Machine-learning estimates, not calculations

ML-estimated HSE06 hybrid DFT run on rutile titania, interstitial vanadium atom adjacent to La incorporated on the Ti sublattice (remark: shallow levels aren't counted) finished: (0/-1) acceptor level above the valence band = 3.05 eV